Estimated by a model fitted to DFT

surrogate r²SCAN+rVV10 run on P63/mmc Ru(10-10) on Fd-3m LaRu2(100) finished: ideal work of separation = 4.21 J/m²
surrogate r²SCAN+rVV10 run on P6/mmm NbB2(10-11) on P63/mmc NiAs(10-11) finished: ideal work of separation = 2.54 J/m²